Calculated results with some random noise added

[approximate HSE06] orthorhombic Hf1 O2 (Pca21), complex formed by Ti substituting for Hf and an O self-interstitial (Ti_Hf–O_i): pair binding energy (positive if bound) for (Ti_Hf–O_i)⁰ formed from Ti_Hf⁰ + O_i⁰ = 0.26 eV
[approximate HSE06] cubic Ca1 F2 (Fm-3m), complex formed by a vacancy on the F sublattice and the H interstitial (V_F–H_i) (remark: the atom fills the vacancy): pair binding energy (positive if bound) for (V_F–H_i)⁰ formed from V_F¹⁺ + H_i¹⁻ = 1.93 eV
[approximate HSE06] zircon-type HfSiO4, complex formed by N substituting for O and Y substituting for Hf (NO–YHf) (remark: N_O–Y_Hf(+4) may not be converged; the host may rearrange around N_O–Y_Hf(+4); N_O(+5) may not be converged; the host may rearrange around N_O(+5)): pair binding energy (positive if bound) for (N_O–Y_Hf)⁴⁺ formed from N_O⁵⁺ + Y_Hf¹⁻ = 1.36 eV
[approximate HSE06] HfZrO4 (Pc), F on O's site next to W on Hf's site, an ordered alloy: pair binding energy (positive if bound) for (F_O–W_Hf)³⁺ formed from F_O¹⁺ + W_Hf²⁺ = -0.55 eV
[approximate HSE06] Al1 N1, complex formed by Li substituting for Al and Y substituting for Al (LiAl–YAl): pair binding energy (positive if bound) for (Li_Al–Y_Al)¹⁻ formed from Li_Al¹⁻ + Y_Al⁰ = 0.66 eV
[approximate HSE06] wurtzite GaN (P63mc), C on Ga's site next to C on Ga's site: pair binding energy (positive if bound) for E_F at the VBM = 0.69 eV
[approximate HSE06] h-BN, complex formed by C substituting for B and O substituting for N (CB–ON): pair binding energy (positive if bound) for neutral defects = 1.21 eV
[approximate HSE06] monoclinic ZrO2 (P21/c), complex formed by La substituting for Zr and Sr substituting for Zr (LaZr–SrZr) (remark: the host may rearrange around La_Zr–Sr_Zr(-1); the host may rearrange around Sr_Zr(0)): pair binding energy (positive if bound) for (La_Zr–Sr_Zr)¹⁻ formed from La_Zr¹⁻ + Sr_Zr⁰ = 0.95 eV
[approximate HSE06] As1 Ga1, complex formed by Be substituting for Ga and a vacancy on the As sublattice (BeGa–VAs) (remark: v_As can rearrange into a lower defect): pair binding energy (positive if bound) for (Be_Ga–V_As)²⁺ formed from Be_Ga¹⁻ + V_As³⁺ = 1 eV
[approximate HSE06] α-Al2O3, complex formed by Ca substituting for Al and Cl substituting for O (CaAl–ClO): pair binding energy (positive if bound) for E_F at midgap = 0.95 eV
[approximate HSE06] α-quartz SiO2 (P3221), C on O's site next to Ge on Si's site (remark: C_O–Ge_Si can rearrange into a lower defect): pair binding energy (positive if bound) for (C_O–Ge_Si)⁰ formed from C_O⁰ + Ge_Si⁰ = 0.6 eV
[approximate HSE06] tetragonal GeO2, complex formed by N substituting for O and a vacancy on the O sublattice (NO–VO): pair binding energy (positive if bound) for (N_O–V_O)²⁺ formed from N_O⁰ + V_O²⁺ = -0.01 eV
[approximate HSE06] zinc-blende GaP (F-43m), Mg on Ga's site next to O on P's site: pair binding energy (positive if bound) for E_F at the VBM = 1.46 eV
[approximate HSE06] anatase (TiO2), complex formed by F substituting for O and F substituting for O (FO–FO): pair binding energy (positive if bound) for (F_O–F_O)²⁺ formed from F_O¹⁺ + F_O¹⁺ = 0.24 eV
[approximate HSE06] 4H-SiC, complex formed by B substituting for C and vanadium substituting for Si: pair binding energy (positive if bound) for E_F at the VBM = 0.29 eV
[approximate HSE06] zinc-blende SiGe (F-43m), Sb on Si's site next to interstitial O, an ordered alloy: pair binding energy (positive if bound) for E_F at the CBM = 0.1 eV
[approximate HSE06] monoclinic Ga2O3, complex formed by Hf substituting for Ga and Si substituting for Ga (HfGa–SiGa): pair binding energy (positive if bound) for neutral defects = -0.23 eV
[approximate HSE06] cubic diamond (C), complex formed by substitutional N and substitutional P (NC–PC): pair binding energy (positive if bound) for (N_C–P_C)²⁺ formed from N_C¹⁺ + P_C¹⁺ = -0.87 eV
[approximate HSE06] diamond cubic Si (Fd-3m), Zn on Si's site next to interstitial F: pair binding energy (positive if bound) for E_F at the VBM = 0.91 eV
[approximate HSE06] monoclinic Ga1 In1 O4 Zn1 (P2/m), complex formed by Si substituting for Ga and a Zn antisite on the Ga site (SiGa–ZnGa), ordered alloy: pair binding energy (positive if bound) for neutral defects = 3.33 eV
[approximate HSE06] In1 P1, complex formed by Se substituting for P and Si substituting for In (SeP–SiIn): pair binding energy (positive if bound) for neutral defects = -0.35 eV
[approximate HSE06] molybdenite (MoS2) (P63/mmc), complex formed by F substituting for S and a vacancy on the Mo sublattice (FS–VMo): pair binding energy (positive if bound) for (F_S–V_Mo)¹⁻ formed from F_S⁰ + V_Mo¹⁻ = 2.71 eV
[approximate HSE06] O1 Zn1, complex formed by Ag substituting for Zn and Si substituting for Zn (AgZn–SiZn): pair binding energy (positive if bound) for neutral defects = 2.36 eV
[approximate HSE06] A-type La2O3, oxygen divacancy (VO–VO): pair binding energy (positive if bound) for (V_O–V_O)²⁺ formed from V_O¹⁺ + V_O¹⁺ = -0.34 eV